Please note that all values here are machine-learned estimates of the indicated method's results, not actual calculations or measurements. Some random noise has been added.

ML-estimated HSE06 predicts the total binding energy for a cluster of three As and one Se substituted next to a vacancy in Ge (remark: all defects neutral) to be about 6.8 eV.
The total binding energy (fully separated minus clustered, neutral charge states throughout) obtained with ML-estimated HSE06 for a monovacancy with two Mg and one As substituted in its first shell in germanium is 4.3 eV.
Estimated interstitial-to-cluster binding energy for an extra Ru atom between lattice sites attached to the In2V cluster in germanium (remark: all defects neutral) (ML-estimated HSE06): 2.5 eV.
ML-estimated HSE06 | germanium containing interstitial Fe and the Fe-on-Ge substitution as nearest neighbours | binding energy (drop in energy from two distant neutral defects to one neutral pair) | about 1.9 eV
Applied to a vacancy whose nearest neighbours include two Sn and one Al in germanium, ML-estimated HSE06 gives the total binding energy (fully separated minus clustered, neutral charge states throughout) as 1.8 eV.
